# Properties predicted by machine learning for possibly hypothetical materials

Ba<sub>2</sub>Al<sub>2</sub>(Sb<sub>2</sub>O<sub>5</sub>)(SbO<sub>3</sub>)<sub>2</sub> (C2/c), C<sub>O</sub> defect; ML-r2SCAN with HSE06 band edges (remark: further charges may be stable); (+1/0) level relative to the valence band maximum: 2.1 eV
Sr2CaSb2 (Ibam), Sr on Sb's site; ML-r2SCAN+rVV10 with HSE06 band edges (remark: further charges may be stable); (+1/0) level relative to the valence band maximum: 0.9 eV